A fitted model's guesses for materials that may not exist.

tetragonal LiB2Si2 in I4/mmm, #139, (001) surface plane / ML-DFT-r2SCAN / work function: 3.56 eV
tetragonal SrMgGe2PtRh in I-4m2, #119, (001) surface plane / ML-DFT-r2SCAN / work function: 1.99 eV